Formula  Symmetry  Theory  Remark  Result
Tm4O4(AlO3)Cl  R-3  ML-r²SCAN  -  mean electron effective mass 0.5 electron masses
HfO₂-ZrO₂-BaO glass (36 mol% ZrO₂ and 7 mol% BaO, balance HfO₂)  -  ML-r²SCAN  a learned potential made the glass  static dielectric constant 20